The numbers that follow are not calculations or measurements: all are machine-learned estimates of what the specified method would give. Some random noise has been added.

The value we adopt for the ML-predicted r2SCAN work of separation (relaxed separated slabs minus the joined interface, per unit area, with the impurity on its preferred side) of an overlayer of Pb(111) on B-ended VB2(0001) (aluminium diboride structure) with H at 1/4 monolayer coverage at the buried interface (remark: not checked against measurements) is 0.82 J/m2.
Density functional theory with ML-predicted r2SCAN+rVV10 puts the interfacial work of separation (both surfaces relaxed, impurity retained by the one that binds it more strongly) for the Cr(110)-on-A-type sesquioxide-type La2O3(0001) interface carrying 3.7 atoms/nm² of Mg (remark: this method failed a lab check: a work of adhesion's change between two substrates) at 1.0 J/m².
Here the work of adhesion (energy per area to part the interface into relaxed surfaces, leaving the impurity where the energy is lower) for W(110) on rock salt-type TiN(110) with 13.2 atoms of N per square nanometre between them (remark: not checked against measurements) is given by ML-predicted r2SCAN as 2.0 J/m².
For the interface between W(110) and rhombohedral trifluoride-type AlF3(01-12) containing H at a dose of 1.1e15 cm^-2 (remark: this method failed a lab check: a work of adhesion's change between two substrates), we find the ML-predicted r2SCAN+rVV10 relaxed separation work (lower of the values for leaving the impurity on the film or on the substrate) to be 0.8 J/m².
In the case of AgMg(110) on TiSi-ended Ti5Si3(10-11) (Mn5Si3 structure) with an amount of P equivalent to 0.38 ML between them (remark: not checked against measurements), the relaxed separation work (lower of the values for leaving the impurity on the film or on the substrate) from ML-predicted r2SCAN is 1.40 J/m².
The ML-predicted r2SCAN+rVV10 result for the work of separation (relaxed separated slabs minus the joined interface, per unit area, with the impurity on its preferred side) of the Bi(0001)/V-ended 211 MAX-type V2AlC(0001) interface with 2.00 ML of Mn (remark: this method has passed no lab check, and failed one on pairs that react) is about 2.42 J/m².
In the ML-predicted r2SCAN+rVV10 description of Sn(100) on LiF(001) (rock salt structure) with 9.9 atoms/nm² of F between them (remark: this method failed a lab check: a work of adhesion's change between two substrates), the relaxed work of separation is 0.5 J/m².
Method: ML-predicted r2SCAN; property: relaxed work of adhesion; structure: tetragonal zirconia-type ZrO2(001) covered first with 8.5 atoms of B per square nanometre and then with Ag(111) (remark: not checked against measurements); value: about 0.6 J/m².
At the ML-predicted r2SCAN level, the interfacial work of separation (both surfaces relaxed, impurity retained by the one that binds it more strongly) for the Au(111)/scheelite-type SrMoO4(001) stack with a sheet density of 1.3e15 B atoms per cm² between the layers (remark: not checked against measurements) is 0.4 J/m2.
This section concerns the Au(001)/MnP-type NiSi(011) boundary decorated with H impurities at 5.0e14 cm⁻² (remark: not checked against measurements), whose relaxed work of separation in ML-predicted r2SCAN is 1.31 J/m2.
Note on Co(0001)/rock salt-type LiF(001) with 7.9 atoms/nm² of Si between film and substrate (remark: this method failed a lab check: a work of adhesion's change between two substrates): work of adhesion (energy per area to part the interface into relaxed surfaces, leaving the impurity where the energy is lower) with ML-predicted r2SCAN+rVV10 is about 0.16 J/m².
What does ML-predicted r2SCAN give for the relaxed interfacial work of separation of the Ni(111)-on-RuO2(110) (rutile structure) interface carrying Mn at a dose of 1.1e15 cm^-2 (remark: not checked against measurements)? about 3.7 J/m2.
If ML-predicted r2SCAN+rVV10 is used for Sn(100) on LaOBr(001) (matlockite structure) with Cl at 0.25 monolayer coverage where the two meet (remark: this method failed a lab check: a work of adhesion's change between two substrates), the resulting separation energy per unit area (after relaxation, impurity kept on the side that minimizes the energy) is 0.5 J/m².
For the relaxed work of separation (cost per unit area of detaching the film, with the impurity on the more favourable face) of Ta(110)/δ-MoN-type MoN(10-10) with Si at 0.89 monolayer coverage between film and substrate (remark: not checked against measurements), ML-predicted r2SCAN yields 1.95 J/m².
With exchange and correlation described by ML-predicted r2SCAN+rVV10, the relaxed separation energy per unit area for the Rh(111)/calcite-type CaCO3(10-14) boundary decorated with Al at a dose of 3.7e14 cm^-2 (remark: this method failed a lab check: a work of adhesion's change between two substrates) is about 0.9 J/m².
Using ML-predicted r2SCAN+rVV10, we find that the separation energy per unit area (after relaxation, impurity kept on the side that minimizes the energy) for the In(101)/baddeleyite-type ZrO2(111) stack with a sheet density of 3.4e14 C atoms per cm² between the layers (remark: this method failed a lab check: a work of adhesion's change between two substrates) is 0.8 J/m².
